Surrogate-model predictions

estimated HSE06 gives an interstitial Mn atom directly beside an interstitial Co atom in 4H-SiC a binding energy (positive if they attract) (Co_i(+1) + Mn_i(0) → Co_i–Mn_i(+1)) of 0.8 eV. surrogate HSE06 predicts that a vacancy on the Hf sublattice paired with the Li interstitial at nearest-neighbour distance in HfO2 [Pca21] has a charge-conserving binding energy for v_Hf(0) + Li_i(+1) → v_Hf–Li_i(+1) of 1.87 eV. surrogate HSE06 predicts that iron substituting for gallium paired with a potassium atom occupying a gallium site in wurtzite GaN has a E_B (neutral) of 0.43 eV. estimated HSE06 predicts that an As atom occupying an O site paired with a N interstitial in θ-Al2O3 has a neutral complex dissociation energy of 1.54 eV.